# Estimates from a network trained on simulations for real and hypothetical materials

Calculations on Cr5Ga4 (space group P63/mcm) with ML-r2SCAN yield a plasma energy of 2.0 eV.
Calculations on CoNiP (space group F-43m) with ML-r2SCAN yield a plasma energy of 5.0 eV.